Surrogate-model predictions for known or invented materials:

1. monoclinic BaIn4SnSe8 (barium indium tin selenide) in P21/c: ML-HSE06+D3 estimated band gap Eg 2.09 eV